Estimated by a model fitted to DFT

surrogate r2SCAN+rVV10 predicts that P6₃/mmc Sr (0001)/P6₃/m Nb₃Te₄ (101̄0) has an interfacial work of separation of 1.25 J m-2.
surrogate r2SCAN+rVV10 predicts that Rh (111) bonded to Ta₂B (101) (CuAl2 structure) (remark: this method has passed no lab check, and failed one on pairs that react) has an interfacial work of separation of 5.53 J m-2.